Estimates from a network trained on simulations for materials that may not exist (not first-principles results)

With ML-HSE06, we obtain for C<sub>N</sub> in magnesium tantalum nitride Mg<sub>2</sub>TaN<sub>3</sub> [#12] (remark: further charges may be stable) a transition level above valence band (0/-1) of 0.33 eV. Calculations on Vac<sub>Ti</sub> in magnesium titanium oxide Mg<sub>3</sub>TiO<sub>5</sub> [#2] with ML-HSE06 (remark: further charges may be stable) yield a transition level above valence band (0/-1) of 1.72 eV. With ML-r²SCAN with HSE06 band edges, we obtain for Sn<sub>As</sub> in calcium aluminum arsenide Ca<sub>3</sub>Al<sub>2</sub>As<sub>4</sub> [#15] (remark: further charges may be stable) a transition level above valence band (0/-1) of 0.46 eV. Calculations on C on O's site in Ag2SeO3 [P21/c] with ML-r²SCAN with HSE06 band edges (remark: further charges may be stable) yield a transition level above valence band (0/-1) of 2.04 eV. With ML-HSE06, we obtain for Ni<sub>Ca</sub> in α-CaSiN<sub>2</sub> (remark: further charges may be stable) a transition level above valence band (0/-1) of 2.09 eV. With ML-HSE06, we obtain for Al on Cr's site in Mg2AlCr3S8 [R-3m] (remark: further charges may be stable) a transition level above valence band (0/-1) of 2.86 eV. Calculations on Pb<sub>Bi</sub> in SrBiO<sub>2</sub>Br [#63] with ML-r²SCAN with HSE06 band edges (remark: further charges may be stable) yield a transition level above valence band (0/-1) of 1.28 eV. Calculations on Mn<sub>Ga</sub> in AgGaGeS<sub>4</sub> [#1] with ML-HSE06 (remark: further charges may be stable) yield a transition level above valence band (0/-1) of 0.75 eV. Calculations on Li<sub>Sr</sub> in BaSrAg<sub>2</sub>Te<sub>2</sub>F<sub>2</sub> [#99] with ML-DD-RSH-CAM (remark: further charges may be stable) yield a transition level above valence band (0/-1) of 0.06 eV. Calculations on Hf<sub>Ta</sub> in barium tantalum oxide Ba<sub>4</sub>Ta<sub>2</sub>O<sub>9</sub> [#176] with ML-HSE06 (remark: further charges may be stable) yield a transition level above valence band (0/-1) of 1.05 eV. With ML-r²SCAN with HSE06 band edges, we obtain for Vac<sub>F</sub> in sodium holmium fluoride NaHoF<sub>4</sub> [#140] (remark: further charges may be stable; 4f levels left out) a transition level above valence band (0/-1) of 8.39 eV. With ML-r²SCAN with HSE06 band edges, we obtain for Al<sub>Si</sub> in Tb<sub>3</sub>CuSiSe<sub>7</sub> [#173] (remark: further charges may be stable; 4f levels left out) a transition level above valence band (0/-1) of 0.12 eV.